According to ML-r2SCAN, the (011) face of V3GeSi (space group Cmcm) has a work function of 4.26 eV.